Surrogate-model predictions

crystal & symmetry & system & method & result \\
\hline
ferroelectric orthorhombic HfO$_{2}$ & - & Sc–F defect pair (Sc$_{\mathrm{Hf}}$–F$_{\mathrm{i}}$) & estimated HSE06 hybrid DFT & binding energy (positive if they attract) (Fermi level at mid-gap) 0.03 eV \\
α-quartz SiO2 & P3221 & Sn on Si's site next to interstitial Cr & estimated HSE06 hybrid DFT & binding energy (positive if they attract) (Fermi level at the valence band's top) 0.38 eV \\
beta-Ga2O3 & C2/m & Ba on Ga's site next to Se on O's site & surrogate HSE06 hybrid DFT & binding energy (positive if they attract) (Ba_Ga(-1) + Se_O(0) → Ba_Ga–Se_O(-1)) 0.09 eV \\
θ-Al$_{2}$O$_{3}$ & - & B–vacancy defect pair (B$_{\mathrm{Al}}$–V$_{\mathrm{Al}}$) & ML-predicted HSE06 hybrid DFT & binding energy (positive if they attract) (between neutral defects) 0.45 eV \\
wurtzite AlN & P63mc & Fe on Al's site next to interstitial Na & estimated HSE06 hybrid DFT & binding energy (positive if they attract) (Fe_Al(-1) + Na_i(+1) → Fe_Al–Na_i(0)) 1.03 eV \\
tetragonal SrTiO$_{3}$ & - & Ba–Si defect pair (Ba$_{\mathrm{Ti}}$–Si$_{\mathrm{Sr}}$) & surrogate HSE06 hybrid DFT & binding energy (positive if they attract) (between neutral defects) 4.25 eV \\
3C-SiC & - & P–vacancy defect pair (P$_{\mathrm{C}}$–V$_{\mathrm{C}}$) & ML-HSE06 hybrid DFT & binding energy (positive if they attract) (P_C(+1) + v_C(0) → P_C–v_C(+1)) 0.77 eV \\
zinc-blende GaP & F-43m & Be on Ga's site next to Sc on Ga's site & estimated HSE06 hybrid DFT & binding energy (positive if they attract) (Be_Ga(-1) + Sc_Ga(0) → Be_Ga–Sc_Ga(-1)) 0.05 eV \\
2H-WSe$_{2}$ & - & Na–Sb defect pair (Na$_{\mathrm{W}}$–Sb$_{\mathrm{W}}$) & estimated HSE06 hybrid DFT & binding energy (positive if they attract) (between neutral defects) 0.83 eV \\
HfZrO4 & Pc & K on Hf's site next to a vacancy of O, an ordered alloy & surrogate HSE06 hybrid DFT & binding energy (positive if they attract) (K_Hf(-3) + v_O(+2) → K_Hf–v_O(-1)) 2.61 eV \\
diamond cubic Si & Fd$\bar{3}$m, cubic & F–Li defect pair (F$_{\mathrm{i}}$–Li$_{\mathrm{i}}$) & ML-estimated HSE06 hybrid DFT & binding energy (positive if they attract) (Fermi level at the conduction band's bottom) 0.89 eV \\
ZB GaAs & - & Li–Sn defect pair (Li$_{\mathrm{Ga}}$–Sn$_{\mathrm{Ga}}$) & ML-HSE06 hybrid DFT & binding energy (positive if they attract) (Li_Ga(-1) + Sn_Ga(+1) → Li_Ga–Sn_Ga(0)) 0.38 eV \\
diamond-cubic Ge & - & B–Ni defect pair (B$_{\mathrm{Ge}}$–Ni$_{\mathrm{i}}$) & estimated HSE06 hybrid DFT & binding energy (positive if they attract) (B_Ge(-1) + Ni_i(0) → B_Ge–Ni_i(-1)) 0.18 eV \\
CuAu-type In$_{0.5}$Ga$_{0.5}$As & - & Lu–Sr defect pair (Lu$_{\mathrm{Ga}}$–Sr$_{\mathrm{Ga}}$), an ordered alloy & ML-predicted HSE06 hybrid DFT & binding energy (positive if they attract) (Lu_Ga(0) + Sr_Ga(-1) → Lu_Ga–Sr_Ga(-1)) -0.09 eV \\
cubic Y$_{2}$O$_{3}$ & - & Be–Ga defect pair (Be$_{\mathrm{Y}}$–Ga$_{\mathrm{Y}}$) & estimated HSE06 hybrid DFT & binding energy (positive if they attract) (Be_Y(-1) + Ga_Y(-2) → Be_Y–Ga_Y(-3)) 0.06 eV \\
hexagonal La$_{2}$O$_{3}$ & P$\bar{3}$m1, trigonal & Zn–O defect pair (Zn$_{\mathrm{La}}$–O$_{\mathrm{i}}$) & ML-predicted HSE06 hybrid DFT & binding energy (positive if they attract) (Zn_La(-1) + O_i(-2) → Zn_La–O_i(-3)) 0.31 eV \\
CaF$_{2}$ & Fm$\bar{3}$m, cubic & Be–Zr defect pair (Be$_{\mathrm{Ca}}$–Zr$_{\mathrm{Ca}}$) & ML-estimated HSE06 hybrid DFT & binding energy (positive if they attract) (Fermi level at mid-gap) 0.58 eV \\
beta-Si3N4 & P63/m & La on Si's site next to interstitial Li & ML-HSE06 hybrid DFT & binding energy (positive if they attract) (La_Si(+1) + Li_i(+1) → La_Si–Li_i(+2)) 0.16 eV \\
hexagonal GaN & - & Ge–Te defect pair (Ge$_{\mathrm{Ga}}$–Te$_{\mathrm{N}}$) & ML-predicted HSE06 hybrid DFT & binding energy (positive if they attract) (Ge_Ga(+1) + Te_N(+1) → Ge_Ga–Te_N(+2)) -0.57 eV \\
InGaZnO$_{4}$ & P2/m, monoclinic & Na–vacancy defect pair (Na$_{\mathrm{Ga}}$–V$_{\mathrm{In}}$), an ordered alloy & ML-estimated HSE06 hybrid DFT & binding energy (positive if they attract) (Na_Ga(0) + v_In(0) → Na_Ga–v_In(0)) 1.65 eV \\
MgO & Fm-3m & Br on O's site next to P on O's site & ML-estimated HSE06 hybrid DFT & binding energy (positive if they attract) (between neutral defects) 4.38 eV \\
α-SnO & P4/nmm, tetragonal & Ga–Te defect pair (Ga$_{\mathrm{Sn}}$–Te$_{\mathrm{O}}$) & ML-HSE06 hybrid DFT & binding energy (positive if they attract) (Fermi level at the valence band's top) 0.54 eV \\
rutile TiO2 & P42/mnm & Li on Ti's site next to Mo on Ti's site & ML-HSE06 hybrid DFT & binding energy (positive if they attract) (Li_Ti(-3) + Mo_Ti(+1) → Li_Ti–Mo_Ti(-2)) 0.3 eV \\
ZrSiO$_{4}$ & I4$_{1}$/amd, tetragonal & La–Ti defect pair (La$_{\mathrm{Zr}}$–Ti$_{\mathrm{Zr}}$) & ML-predicted HSE06 hybrid DFT & binding energy (positive if they attract) (between neutral defects) 0.33 eV \\